Please note that all values here are machine-learned estimates of the indicated method's results, not actual calculations or measurements. Some random noise has been added.

Method: estimated r2SCAN; property: relaxed interfacial work of separation; structure: an interface holding O at an areal density of 1.5 nm^-2 between NiAl(110) and VB(101) (CrB structure) (remark: not checked against measurements); value: about 2.5 J/m2.
Going by estimated HSE06, the defect-pair binding energy (all species neutral, positive for attraction) for the C_Ga substitutional defect immediately neighbouring an extra Zr atom between lattice sites in zinc-blende GaP should be 2.5 eV.
Note on the Ti_i defect at the YSn3/SiGe(001) interface (remark: an idealized interface): dopant segregation energy with estimated r2SCAN is about -1.3 eV.
With the estimated r2SCAN functional, the segregation energy (negative when the best interface site is more stable than a site inside the semiconductor) for Zr at an interstitial site at the interface between VCoSi and Si(111) (remark: an idealized interface) works out to -2.14 eV.
Next is the 1NN complex of the Zr_i defect with substitutional Mo on the Ge site in GeO2 (P42/mnm), where estimated HSE06 puts the pair binding strength (energy by which the neutral pair lies below its separate neutral constituents) at 1.8 eV.
Estimated HSE06 total binding energy (fully separated minus clustered, neutral charge states throughout) for a vacancy whose nearest neighbours include one Mg and one Se in Ge (Fd-3m): about 4.25 eV.
Estimated separation energy per unit area (after relaxation, impurity kept on the side that minimizes the energy) for TiN(001) on ilmenite-type MgTiO3(10-14) with a sheet density of 3.6e14 F atoms per cm² where the two meet (remark: not checked against measurements) (estimated r2SCAN): about 1.0 J/m2.
Density functional theory with estimated r2SCAN puts the segregation energy (negative when the best interface site is more stable than a site inside the semiconductor) for one Al atom in an interstitial position placed at the Cu-on-Si(111) interface (remark: an idealized interface) at -1.2 eV.
Checked the estimated HSE06 pair binding strength (energy by which the neutral pair lies below its separate neutral constituents) for the W_i defect and Sr on a host lattice site in adjacent positions in the Ge (Fd-3m) lattice and got about 1.9 eV.
Entry for the Ag(111)/B-type pentoxide-type Ta2O5(100) boundary decorated with Cl at a coverage of 0.13 ML (remark: this method failed a lab check: a work of adhesion's change between two substrates): estimated r2SCAN+rVV10 relaxed work of adhesion = about 0.4 J/m2.
The estimated r2SCAN relaxed film-substrate work of separation for a film of Cu(111) on tugarinovite-type MoO2(010) with Cl at a dose of 1.4e15 cm^-2 at the interface (remark: not checked against measurements) is 0.7 J/m2.
We report the estimated HSE06 defect binding energy (pair and separate parts all uncharged, positive means bound) for a complex of Cr occupying one Ge site and Mn at an interstitial site at nearest-neighbour separation in SiGe, ordered as zinc blende (the real alloy is random) as 2.5 eV.
Density functional theory with estimated r2SCAN+rVV10 puts the relaxed separation work for Pd(111) on α-cristobalite-type SiO2(101) with 0.75 ML of Zr where the two meet (remark: this method failed a lab check: a work of adhesion's change between two substrates) at 1.4 J/m².
With the estimated HSE06 functional, the interstitial trapping energy (energy before capture minus energy after, neutral charge states throughout) for Ge containing interstitial Pd attached to a single NV defect works out to 2.9 eV.
With exchange and correlation described by estimated r2SCAN, the relaxed adhesion energy (work per area to split the interface, minimized over which surface keeps the impurity) for the Na(110)/Si-ended CoSi(111) (FeSi structure) interface with an amount of Mg equivalent to 1.70 ML (remark: not checked against measurements) is 0.8 J/m2.
With exchange and correlation described by estimated r2SCAN, the dopant segregation energy (positive if the dopant prefers the semiconductor interior to every interface site) for the Cl_i defect at the interface that Si(001) forms with amorphous La0.8Si0.2O1.6 (remark: an idealized interface; a learned potential made the glass) is -5.4 eV.
The estimated r2SCAN+rVV10 result for the relaxed work of adhesion of an overlayer of W(110) on MoN(10-11) (δ-MoN structure) with 1.2e15 atoms/cm² of N at the buried interface (remark: this method has passed no lab check, and failed one on pairs that react) is about 3.16 J/m2.
The estimated HSE06 result for the pair stabilization energy (energy saved by combining two neutral defects into a neutral complex) of a pair of adjacent defects in SiGe comprising a single Y atom replacing Si and one P atom in place of a host Si atom is 1.6 eV.
